Estimated by a model fitted to DFT

ML-estimated r2SCAN gives Ta atom at an interstitial site carrying total charge +1 in MoS2 (P63/mmc) (bulk 2H) a kinetic barrier to long-range diffusion of 1.41 eV.
ML-predicted HSE06 predicts that Hf substituting for Al and Fe at a site normally held by Al on neighbouring sites in θ-Al2O3 has a stabilization energy of the pair in Fe_Al(-1) + Hf_Al(0) → Fe_Al–Hf_Al(-1) of 0.81 eV.
surrogate HSE06 predicts that sodium replacing a gallium atom paired with an Y_Ga substitution in wurtzite GaN (P63mc) has a binding energy (positive if they attract) (Na_Ga(+1) + Y_Ga(0) → Na_Ga–Y_Ga(+1)) of 0.14 eV.
estimated HSE06 gives a Ta-on-Ga substitution neighboring vanadium in an interstitial position in monoclinic Ga$_2$O$_3$ an association energy (Ta$_{Ga}^{0}$ + vanadium$_{i}^{0}$ ⇌ (Ta$_{Ga}$–vanadium$_{i}$)$^{0}$, positive means attraction) of 0.6 eV.